# Estimates from a network trained on simulations for real and hypothetical materials (not simulated directly)

Formula & Functional & Remark & Separation energy per unit area [J/m2] \\
\hline
bilayer of NiSe3 & ML-r2SCAN+rVV10 & this method failed a lab check & 0.45 \\
bilayer ZrPbTe & ML-r2SCAN+rVV10 & this method failed a lab check & 0.44 \\
bilayer of NaTaCl6 & ML-r2SCAN+rVV10 & this method failed a lab check & 0.22 \\
bilayer of MgI2(H2O)2 & ML-r2SCAN+rVV10 & this method failed a lab check & 0.34 \\
bilayer of Nb2AgSe4 & ML-r2SCAN+rVV10 & this method failed a lab check & 0.41 \\
bilayer SO2 & ML-r2SCAN+rVV10 & this method failed a lab check & 0.19 \\
bilayer MnS & ML-r2SCAN+rVV10 & this method failed a lab check & 0.38 \\
bilayer of OBr2 & ML-r2SCAN+rVV10 & this method failed a lab check & 0.21 \\
bilayer Pb3As2Se6 & ML-r2SCAN+rVV10 & this method failed a lab check & 0.33 \\
bilayer of UOCl2 & ML-r2SCAN+rVV10 & this method failed a lab check & 0.26 \\
bilayer of SnI4 & ML-r2SCAN+rVV10 & this method failed a lab check & 0.18 \\
bilayer of Hg2LaSe4 & ML-r2SCAN+rVV10 & this method failed a lab check & 0.38 \\
bilayer of P2TeO6 & ML-r2SCAN+rVV10 & this method failed a lab check & 0.34 \\
bilayer ZrSeS & ML-r2SCAN+rVV10 & this method failed a lab check & 0.28 \\
bilayer of Rb2Zr(OH)6 & ML-r2SCAN+rVV10 & this method failed a lab check & 0.43 \\
bilayer of HfTiTe4 & ML-r2SCAN+rVV10 & this method failed a lab check & 0.34 \\
bilayer Cu2Br(OH)3 & ML-r2SCAN+rVV10 & this method failed a lab check & 0.67 \\
bilayer of Li2WSe4 & ML-r2SCAN+rVV10 & this method failed a lab check & 0.20 \\
bilayer of HfO2 & ML-r2SCAN+rVV10 & this method failed a lab check & 0.43 \\
bilayer of TaTcTe4 & ML-r2SCAN+rVV10 & this method failed a lab check & 0.35 \\
bilayer of ThNBr & ML-r2SCAN+rVV10 & this method failed a lab check & 0.37 \\
bilayer of CoI2 & ML-r2SCAN+rVV10 & this method failed a lab check & 0.22 \\
bilayer of LuCl3 & ML-r2SCAN+rVV10 & this method failed a lab check & 0.17 \\
bilayer of NiPS3 & ML-r2SCAN+rVV10 & this method failed a lab check & 0.28 \\